Source of all values: a machine-learned model estimating the named method's output, not calculations or measurements. Some random noise has been added.

When Pt occupying one Ge site with one Bi atom in place of a host Ge atom as its nearest neighbour in germanium is treated with estimated HSE06, the association energy (energy released on pairing, with all species neutral) is about 0.9 eV.
Estimated HSE06 puts the complex binding energy (sum of the two neutral formation energies minus that of the neutral pair) for a complex of the Y-on-Si substitution and Ba at a site normally held by Si at nearest-neighbour separation in SiGe, ordered as zinc blende (the real alloy is random) at 1.6 eV.
Checked the estimated HSE06 interstitial trapping energy for interstitial Zn bound to the B2V cluster in Ge (Fd-3m) (remark: all defects neutral) and got 4.8 eV.
Modelling a defect pair in SiGe (F-43m) with Ta substituting for Si next to an interstitial Na atom with estimated HSE06, one finds that the binding energy (separated minus paired, all defects neutral) is 1.0 eV.
Within estimated HSE06, the binding energy for germanium with a single Al interstitial sitting right next to the Zr-on-Ge substitution (remark: all defects neutral) comes to 3.0 eV.
If you need the defect-defect binding energy for a defect pair in SiGe with an extra Ag atom between lattice sites next to Be on the Si sublattice (remark: all defects neutral), estimated HSE06 gives 1.63 eV.
Within the estimated HSE06 approximation, the trapping energy (energy released when the neutral cluster binds one more neutral interstitial) for silicon containing an interstitial Cl atom attached to a cluster of four Sn substituted next to a vacancy takes the value 1.9 eV.
